Machine-learning estimates, not calculations

## Pnma IrGe (011)/Fd-3m YPt2 (100)
ML-estimated r²SCAN+rVV10 results
work of separation: 3.3 J/m2

## Fm-3m ZrC (100)/P63/mcm Ti5Si3 (10-10)
ML-estimated r²SCAN+rVV10 results
work of separation: 3.1 J/m2

## Fm-3m Rb2PbCl6(110) on F-43m AlAs(110)
ML-estimated r²SCAN+rVV10 results
work of separation: 1.1 J/m2

## Pa-3 MgSe2 (110)/I-42d ZnSnSb2 (110)
ML-estimated r²SCAN+rVV10 results
work of separation: 0.8 J/m2